Approximate values from a learned model for known or invented materials (not first-principles results)

compound  theory  remark  electron barrier from the first layer into the second [eV]
Si0.4375Ge0.4375Sn0.125/Cd0.6875Mg0.3125S0.875Se0.125 on Si(001)  ML-HSE06 + spin-orbit coupling  this method failed a lab check  -0.2
junction between In0.3125Ga0.6875As0.75Sb0.25 and In0.5625Al0.1875Ga0.25As0.8125Sb0.1875 on In0.25Al0.75As(001)  ML-HSE06 + spin-orbit coupling  this method failed a lab check  0.0
junction between AlAs and In0.1875Al0.8125As0.125Sb0.875 on AlAs0.5Sb0.5(001)  ML-HSE06 + spin-orbit coupling  this method failed a lab check  0.3
junction between Al0.25Ga0.75As0.75P0.25 and Ga0.5In0.5As on Ge(110)  ML-HSE06 + spin-orbit coupling  this method failed a lab check  -0.6
MgTe/Hg0.5Zn0.5Te on CdTe(110)  ML-HSE06 + spin-orbit coupling  this method failed a lab check  -1.5
junction between GaAs and Al0.0625Ga0.9375As0.375P0.625 on GaAs(110)  ML-HSE06 + spin-orbit coupling  this method failed a lab check  0.2
junction between In0.375Ga0.625As0.875Sb0.125 and In0.875Ga0.125As0.875Sb0.125 on InP(001)  ML-HSE06 + spin-orbit coupling  this method failed a lab check  -0.2
junction between Ga0.9375Al0.0625As and Al0.25Ga0.75As0.25P0.75 on GaAs0.75Sb0.25(001)  ML-HSE06 + spin-orbit coupling  this method failed a lab check  0.1